README: all listed values are machine-learned estimates of what the stated method would give and should not be cited as calculations or measurements. Some random noise has been added.

Entry for substitutional Se and substitutional S on the Ge site on neighbouring sites in germanium: ML-HSE06 neutral-state binding energy = about 1.8 eV.
We report the ML-r2SCAN+rVV10 relaxed interfacial work of separation for the Sn(100)/Sc-ended aluminium diboride-type ScB2(0001) interface after the addition of 10.8 atoms/nm² of H (remark: this method has passed no lab check, and failed one on pairs that react) as 1.2 J/m2.
System: a complex of Mo occupying one Cd site and Ru at an interstitial site at nearest-neighbour separation in zinc-blende CdTe; functional: ML-HSE06; pair binding energy (neutral charge states, negative if unbound): 2.8 eV.
Next is Pd(111)/rutile-type TiO2(101) with a sheet density of 6.0e14 H atoms per cm² between film and substrate (remark: this method failed a lab check: a work of adhesion's change between two substrates), where ML-r2SCAN+rVV10 puts the relaxed separation work (lower of the values for leaving the impurity on the film or on the substrate) at 0.8 J/m².
The table lists the ML-HSE06 association energy (energy released on pairing, with all species neutral) for Hf at an interstitial site paired with a single Cr interstitial at nearest-neighbour distance in germanium as about 1.2 eV.
The table lists the ML-HSE06 pairwise binding energy for the La-on-Ge substitution and interstitial Na on neighbouring sites in germanium (remark: all defects neutral) as about 1.9 eV.
Evaluating the segregation energy (energy change on moving the dopant from inside the semiconductor to its most stable interface site) for a substitutional Te atom at the buried interface of Pt2Si-covered SiGe(001) (remark: an idealized interface) with ML-r2SCAN gives -0.90 eV.
